# Values estimated by a neural network for materials that may not exist (not calculations)

Within ML-r2SCAN with HSE06 band edges, V(Zn) in SnZnRb2S4 (I-4, no. 82) (remark: further charges may be stable) is found to have a transition level above valence band (0/-1) of 1.4 eV.